Calculated results with some random noise added

When Cl on O's site next to Ga on Al's site in sapphire (Al2O3) is calculated with approximate HSE06, the E(+2/+1) − E_VBM is -0.64 eV.
When the nearest-neighbour pair of Mg on the Al sublattice and one Zr atom in place of a host Al atom in w-AlN is calculated with approximate HSE06, the transition level above valence band (0/-1) is 5.14 eV.
When Ca replacing an Y atom next to a vacant Y site in cubic Y2O3 (space group Ia-3) is calculated with approximate HSE06 (remark: the host may rearrange around Ca_Y–v_Y(0); the host may rearrange around Ca_Y–v_Y(-1)), the transition level above valence band (0/-1) is 1.63 eV.
We ran approximate HSE06 on interstitial H immediately neighbouring N occupying one P site in zinc-blende InP and found that its +1/0 charge-state transition energy above the VBM is 1.96 eV.
When C on Si's site next to O on C's site in zinc-blende SiC is calculated with approximate HSE06, the transition level above valence band (+2/+1) is 1.27 eV.
We ran approximate HSE06 on a complex of C on the O site and a N atom occupying an O site in HfO2 (space group Pca21) and found that its transition level above valence band (0/-1) is 3.78 eV.
When a nearest-neighbor pair of fluorine on the oxygen site and a F_O substitution in monoclinic ZrO2 is calculated with approximate HSE06 (remark: at or just beyond a band edge in HSE06), the E(0/-1) − E_VBM is 5.2 eV.
We ran approximate HSE06 on substitutional F on the N site next to a single C atom replacing N in hexagonal GaN and found that its +2/+1 level, VBM-referenced is -0.01 eV.
We ran approximate HSE06 on the 1NN complex of N substituting for O with Al substituting for Si in hafnon (HfSiO4) (remark: Al_Si–N_O(+6) has rearranged away from the named sites; Al_Si–N_O(+6) may not be converged; Al_Si–N_O(+4) has rearranged away from the named sites) and found that its position of the +6/+4 level above the VBM is 0.6 eV.
We ran approximate HSE06 on a complex of tungsten replacing a hafnium atom and an O_i interstitial in Hf0.5Zr0.5O2 in hafnia's polar orthorhombic form, with Hf and Zr in alternate (001) planes and found that its ε(0/-1) − E_V is 3.12 eV.
We ran approximate HSE06 on substitutional B on the Mg sublattice in rock-salt MgO (remark: some electrons of B_Mg(-2) may be the host's own) and found that its -1/-2 level, VBM-referenced is 6.64 eV.
We ran approximate HSE06 on a nearest-neighbor pair of Si at a N site and C in place of one N atom in β-Si3N4 and found that its energy of the 0/-2 transition above the valence band top is 4.3 eV.